Sc8TiCu7Pt8Rh8 (R-3)
functional: ML-DFT-r2SCAN
Im ε_inter at ħω = 0.5 eV: 67

Al2Rh2CuMnZr2 (P-4m2, #115)
functional: ML-DFT-r2SCAN
Im ε_inter at ħω = 0.5 eV: 47

Au2SbTe2 (P-3m1, #164)
functional: ML-r2SCAN+rVV10
Im ε_inter at ħω = 0.5 eV: 68

BiGaBa4 (C2/c, #15)
functional: ML-DFT-r2SCAN
Im ε_inter at ħω = 0.5 eV: 21.2

Ta6Zr2Hf3Ca3C16 (P-31m, #162)
functional: ML-DFT-r2SCAN
Im ε_inter at ħω = 0.5 eV: 36.6

InZnCu (I4/mmm, #139)
functional: ML-DFT-r2SCAN
Im ε_inter at ħω = 0.5 eV: 79

SnNi6In2Ca3 (P-3m1, #164)
functional: ML-DFT-r2SCAN
Im ε_inter at ħω = 0.5 eV: 63

CNiPdGe2 (P4/nmm, #129)
functional: ML-DFT-r2SCAN
Im ε_inter at ħω = 0.5 eV: 47

Ga7CaSb2P2 (I4/mmm, #139)
functional: ML-DFT-r2SCAN
Im ε_inter at ħω = 0.5 eV: 47

AgPdLaSb2 (I-4m2, #119)
functional: ML-r2SCAN+rVV10
Im ε_inter at ħω = 0.5 eV: 39.5

Ca3Ga3Co6Se2 (I4/mmm)
functional: ML-DFT-r2SCAN
Im ε_inter at ħω = 0.5 eV: 26.1

Na2InNi7 (I4/mmm, #139)
functional: ML-DFT-r2SCAN
Im ε_inter at ħω = 0.5 eV: 79

Sr2Ni4SnGe3 (P-4m2)
functional: ML-DFT-r2SCAN
Im ε_inter at ħω = 0.5 eV: 68

Pt3Zr2 (Cmce, #64)
functional: ML-DFT-r2SCAN
Im ε_inter at ħω = 0.5 eV: 63

Zn3RhMg4 (Pmm2, #25)
functional: ML-DFT-r2SCAN
Im ε_inter at ħω = 0.5 eV: 89

Mn4Ir2Sr3 (C2/m, #12)
functional: ML-DFT-r2SCAN
Im ε_inter at ħω = 0.5 eV: 35.6

Y4CuTe2Se (P2/m)
functional: ML-r2SCAN+rVV10
Im ε_inter at ħω = 0.5 eV: 41.2

RhPt2Ge (I4/mcm, #140)
functional: ML-DFT-r2SCAN
Im ε_inter at ħω = 0.5 eV: 34.9

Al3AgLa2Ge4 (P-4m2, #115)
functional: ML-DFT-r2SCAN
Im ε_inter at ħω = 0.5 eV: 55

Ga2NbMgGe (P4/mmm, #123)
functional: ML-DFT-r2SCAN
Im ε_inter at ħω = 0.5 eV: 21.5

Pt5Pd (Cmmm, #65)
functional: ML-DFT-r2SCAN
Im ε_inter at ħω = 0.5 eV: 110

PtPd2Sr2 (C2/c, #15)
functional: ML-DFT-r2SCAN
Im ε_inter at ħω = 0.5 eV: 39.8

Ir3FeCa2 (R-3m, #166)
functional: ML-DFT-r2SCAN
Im ε_inter at ħω = 0.5 eV: 61

AlGaPtSc (C2/m, #12)
functional: ML-DFT-r2SCAN
Im ε_inter at ħω = 0.5 eV: 36.6